Estimates, from a fitted model

For each compound: ML-estimated lattice part of the thermal conductivity [W m⁻¹ K⁻¹]; ML-estimated melting point [K]
As2Cu1.25La0.75Pr0.25 = 2.20 1444
Mn3Si0.1As0.9 = 4.88 1285
NbAlFe2 = 22.0 1947
osmium trioxide (OsO3) = 29.6 1477
La5(GeP)2 = 1.89 1744
BaInAgSe3 (F-43m, cubic) = 0.73 1215
Ir0.536Y0.134Se2 = 3.55 1246
Sn1.01S0.9Te0.1 = 0.77 988
SmSiSb = 4.50 1635
ZrPdO3 (Pnma) = 10.3 1931
Cu0.999Ag0.111Mn0.9Sb0.99 = 1.79 1023
Ca0.92Co0.08Ni3.92Sb12.04 = 1.88 1055
GeSc2Te4 = 0.92 1326
SrZn2Bi2 = 1.77 1056
ZrNiBi = 4.40 1560
Zn3GaSb3 = 3.11 871
NdZn4P12 = 4.18 1271
Cd0.92Mn0.08H2 = 1.56 492
CeNi0.344S1.376As2 (I4/mmm, tetragonal) = 2.55 1496
Fe0.8Cr0.2Sb2 = 2.15 1106
AgAs2 = 0.72 877
CdCuSbSe3 = 0.91 889
LuNi0.8Co0.2Sb = 3.81 1677
CuIn0.62Al0.38Te2 = 3.94 1109
Sr5In2P6 = 1.92 1554
ScRh0.9Ir0.1Sn = 3.63 1718
CuGa0.3Al0.7Te2 = 5.5 1179
ZrTeS = 3.25 1631
K2SnSe3 = 0.70 899